These calculated values have been blurred a little, so none is exact.

Method: approximate hybrid DFT (HSE06); property: E_bind (neutral defects, positive = bound); structure: Cd on In's site next to a vacancy of In in zinc-blende InP (F-43m) (remark: Cd_In–v_In(0) can rearrange into a lower defect; the host may rearrange around Cd_In–v_In(0); Cd_In–v_In can rearrange into a lower defect; v_In(0) can rearrange into a lower defect; the host may rearrange around v_In(0); v_In can rearrange into a lower defect); value: about 2.23 eV.
Checked the approximate hybrid DFT (HSE06) E_bind (neutral defects, positive = bound) for a vacancy of O next to interstitial H in θ-Al2O3 (C2/m) and got 2.4 eV.
According to approximate hybrid DFT (HSE06), the E_bind (neutral defects, positive = bound) for interstitial N next to interstitial O in 4H-SiC (P63mc) (remark: N_i–O_i can rearrange into a lower defect; N_i can rearrange into a lower defect) equals 1.72 eV.
For Zn on Al's site next to a vacancy of Al in wurtzite AlN (P63mc) (remark: Zn_Al–v_Al can rearrange into a lower defect; v_Al can rearrange into a lower defect), approximate hybrid DFT (HSE06) gives the E_bind (neutral defects, positive = bound) as 0.5 eV.
The value we adopt for the approximate hybrid DFT (HSE06) E_bind (neutral defects, positive = bound) of the F_O-V_Y complex in cubic Y2O3 is 3.9 eV.
For the P_Si-V_Si complex in 4H-SiC (P6_3mc) (remark: P_Si–v_Si can rearrange into a lower defect; v_Si can rearrange into a lower defect), the approximate hybrid DFT (HSE06) E_bind (neutral defects, positive = bound) is 2.5 eV.
System: the V_Si-V_Si complex in 3C-SiC (F-43m) (remark: v_Si–v_Si(0) can rearrange into a lower defect; v_Si can rearrange into a lower defect); functional: approximate hybrid DFT (HSE06); E_bind (neutral defects, positive = bound): 0.2 eV.
Note on the Se_P-V_P complex in indium phosphide (InP) (remark: the host may rearrange around Se_P–v_P(0)): E_bind (neutral defects, positive = bound) with approximate hybrid DFT (HSE06) is 0.89 eV.
Density functional theory with approximate hybrid DFT (HSE06) puts the E_bind (neutral defects, positive = bound) for the Cu_Ga-Se_As complex in gallium arsenide (GaAs) at 2.12 eV.
In the case of the Mg_Si-O_i complex in 4H-SiC (P6_3mc), the E_bind (neutral defects, positive = bound) from approximate hybrid DFT (HSE06) is about 2.4 eV.
With approximate hybrid DFT (HSE06), the E_bind (neutral defects, positive = bound) for the W_Mo-V_S complex in 2H-MoS2 (P6_3/mmc) is about -0.37 eV.
The E_bind (neutral defects, positive = bound) obtained with approximate hybrid DFT (HSE06) for the Hf_In-V_In complex in indium gallium zinc oxide (InGaZnO4) (P2/m, compositionally ordered alloy) (remark: Hf_In–v_In can rearrange into a lower defect; the host may rearrange around v_In(0)) is 2.33 eV.
Evaluating the E_bind (neutral defects, positive = bound) for Al on Ge's site next to Hf on Ge's site in α-quartz GeO2 (P3121) with approximate hybrid DFT (HSE06) gives about 0.60 eV.
What does approximate hybrid DFT (HSE06) give for the E_bind (neutral defects, positive = bound) of the La_Zr-Sc_Hf complex in ordered Hf0.5Zr0.5O2 (Pc, compositionally ordered alloy)? about 0.36 eV.
If approximate hybrid DFT (HSE06) is used for the F_O-F_O complex in rhombohedral LaAlO3, the resulting E_bind (neutral defects, positive = bound) is -0.1 eV.
